Formula & Method & Remark & WF_eff [eV] \\
\hline
Sr3Ni deposited on a-SiO2 & ML-r²SCAN & a learned potential made the glass; this method failed a lab check & 2.85 \\
largely disordered NiTa deposited on a-Al2O3 & ML-r²SCAN & a learned potential made the glass; this method failed a lab check & 4.00 \\
crystalline Pd deposited on a-Al2O3 & ML-r²SCAN & a learned potential made the glass; this method failed a lab check & 5.33 \\
largely disordered LaTc deposited on a-Al2O3 & ML-r²SCAN & a learned potential made the glass; this method failed a lab check & 3.18 \\